# Approximate values from a learned model for materials that may not exist (not calculations)

We ran ML-r2SCAN+rVV10 on rubidium hafnium selenide (Rb<sub>2</sub>HfSe<sub>3</sub>) (Pnma) and found that its estimated E<sub>gap</sub> is 2.0 eV.
When Ga<sub>22.8</sub>Y<sub>10.6</sub>Al<sub>7.3</sub>O<sub>55.7</sub>N<sub>3.6</sub> glass is calculated with ML-r²SCAN (remark: a learned potential made the glass), the form. energy is -2.7 eV per atom.
When Te-Ge-Sb-As glass (25 at.% Ge, 21 at.% Sb and 12 at.% As, balance Te) is calculated with ML-r2SCAN+rVV10 (remark: a learned potential made the glass), the energy of formation from the elements is 0.1 eV per atom.
When the interface of InAlN (In fraction 0.375) with InAlN (In fraction 0.125) grown on CdO(10−10) is calculated with ML-HSE06 with spin–orbit coupling (remark: this method failed a lab check), the conduction band offset E<sub>c</sub>(In<sub>0.125</sub>Al<sub>0.875</sub>N) − E<sub>c</sub>(In<sub>0.375</sub>Al<sub>0.625</sub>N) is 0.7 eV.
When Li migration by the vacancy mechanism in Li2TaNbO6 (R3) (charge: 1, path: the easiest) is calculated with ML-HSE06 on a learned potential's paths, the activation barrier for hopping is 1.3 eV.
We ran ML-r2SCAN+rVV10 on Li(110) on ZnO(11−20) (wurtzite structure) (remark: this method failed a lab check) and found that its W<sub>sep</sub> is 1.9 J/m².
When the (331) surface plane of Sc-Cu-Sn compound ScCu<sub>4</sub>Sn (F-43m) is calculated with ML-r²SCAN, the E<sub>vac</sub> − E<sub>F</sub> is 4.2 eV.
We ran ML-r2SCAN+rVV10 with HSE06 band edges on the tetragonal MgH<sub>2</sub>(100)/cubic BaSnO<sub>3</sub>(100) heterointerface and found that its valence band offset E<sub>v</sub>(MgH<sub>2</sub>) − E<sub>v</sub>(BaSnO<sub>3</sub>) is 0.7 eV.
We ran ML-HSE on Cs<sub>3</sub>O<sub>14</sub>RbSe<sub>4</sub> (C2/c) and found that its estimated E<sub>gap</sub> is 5.4 eV.
We ran ML-r²SCAN on yttrium platinum phosphide (YPt<sub>2</sub>P<sub>2</sub>) (I4/mmm) (remark: without LO-TO splitting) and found that its highest optical phonon frequency at Γ is 441 cm^-1.
We ran ML-HSE on Sr2Sn3S8 (R-3m) and found that its clamped-ion dielectric permittivity ε(∞) is 5.4.
When In0.375Al0.625Sb/In0.875Ga0.125Sb on CdTe(001) is calculated with ML-HSE06 with spin–orbit coupling (remark: this method failed a lab check), the conduction band offset E<sub>c</sub>(In<sub>0.875</sub>Ga<sub>0.125</sub>Sb) − E<sub>c</sub>(In<sub>0.375</sub>Al<sub>0.625</sub>Sb) is -0.7 eV.
We ran ML-HSE06, on the structure from r2SCAN+rVV10 on MgSiAs2 (I-42d) and found that its ε<sub>∞</sub> (HSE06) is 9.
We ran ML-r2SCAN with hybrid band edges on amorphous Ga0.7Sn0.3O1.2V0.3 on GaN (remark: a learned potential made the glass; this method failed a lab check) and found that its ΔE<sub>c</sub> (barrier for electrons) is 0.1 eV.
When Ta7Ti17WC7N18 (P-3m1) is calculated with ML-r²SCAN, the compression modulus is 310 GPa.
When ruthenium vanadium oxide (RuVO<sub>4</sub>) (I4<sub>1</sub>md) is calculated with ML-r2SCAN+U+rVV10, the estimated E<sub>gap</sub> is 0.1 eV.
We ran ML-r2SCAN with hybrid band edges on a-P<sub>0.7</sub>In<sub>0.3</sub>O<sub>2.2</sub> in contact with GaN (remark: a learned potential made the glass; this method failed a lab check) and found that its ΔE<sub>c</sub> (barrier for electrons) is 2.3 eV.
When Bi<sub>2</sub>F<sub>6</sub>O<sub>2</sub> (Cmce) is calculated with ML-r2SCAN+rVV10, the electron band mass is 4 m₀.
When the rhombohedral Al<sub>4</sub>C<sub>3</sub>(0001)/tetragonal Cu<sub>2</sub>HgGeS<sub>4</sub>(001) heterointerface is calculated with ML-r2SCAN+rVV10 with HSE06 band edges, the valence band offset E<sub>v</sub>(Al<sub>4</sub>C<sub>3</sub>) − E<sub>v</sub>(Cu<sub>2</sub>HgGeS<sub>4</sub>) is 0.2 eV.
We ran ML-r²SCAN on the (01-14) surface plane of AlNO<sub>2</sub>Zn<sub>2</sub> (P3m1) and found that its specific surface energy is 1.7 J/m².
When Fe<sub>Sn</sub> in ditin(II) oxide sulfate (P-42<sub>1</sub>c) (at the chemical potential limit most favorable to the defect) is calculated with ML-r2SCAN with HSE06 band edges (remark: further charges may be stable), the defect formation energy E^f for a mid-gap Fermi level is 1.0 eV.
We ran ML-HSE06 with spin–orbit coupling on the interface of InAlAs (In fraction 0.3125) with In<sub>0.5</sub>Al<sub>0.125</sub>Ga<sub>0.375</sub>P grown on GaAs(001) (remark: this method failed a lab check) and found that its valence band offset E<sub>v</sub>(In<sub>0.3125</sub>Al<sub>0.6875</sub>As) − E<sub>v</sub>(In<sub>0.5</sub>Al<sub>0.125</sub>Ga<sub>0.375</sub>P) is 0.3 eV.
We ran ML-r²SCAN on AgCa<sub>6</sub>Pt<sub>3</sub>SiSn<sub>2</sub>Sr (P2/m) and found that its ΔH<sub>f</sub> is -0.8 eV per atom.
When yttrium iron gallium sulfide (Y<sub>3</sub>FeGaS<sub>7</sub>) (F-43m) (for T = 300 K) is calculated with ML-r²SCAN, the isotopically pure κ<sub>ph</sub> is 1.5 W m-1 K-1.